- Sr3Cu2Au4 (space group C2/m, monoclinic): ML-r2SCAN estimated bandgap 0.00 eV
- InSbO4·H2O (space group P-1): ML-r2SCAN lattice contribution to the thermal conductivity at room temperature (directional average, single isotope per element, r2SCAN + BTE) 7.6 W m-1 K-1
- Ca2Zr3Al2In5 (space group Cmcm): ML-r2SCAN shear modulus μ 47.5 GPa
- non-crystalline germanium-arsenic-selenium (31 at.% Ge, 4 at.% As and 65 at.% Se): ML-r2SCAN (remark: a learned potential made the glass) ε(0) 8.7
- interface of AlAs0.4375P0.0625Sb0.5 with In0.4375Al0.4375Ga0.125As0.3125P0.6875, strained to InP (001): ML-HSE06+SOC (remark: this method failed a lab check) Ev(AlAs0.4375P0.0625Sb0.5) - Ev(In0.4375Al0.4375Ga0.125As0.3125P0.6875) 0.35 eV
- CrTe2P2WSe14 (space group C2/m, monoclinic): ML-r²SCAN+rVV10 lattice contribution to the thermal conductivity at room temperature (directional average, single isotope per element, r2SCAN + BTE) 0.87 W m-1 K-1
- interface of LaGaxY1−xO3 (x = 0.25) with Ba0.5Pb0.5Zr0.75Ge0.25O3, strained to BaZr0.75Sn0.25O3 (001): an ML model of a dielectric-dependent hybrid+SOC (remark: this method failed a lab check) Ec(Ba0.5Pb0.5Zr0.75Ge0.25O3) - Ec(LaGa0.25Y0.75O3) -1.37 eV
- YSc2MgAu4 (space group R-3m, rhombohedral): ML-r2SCAN heat of formation -0.81 eV/atom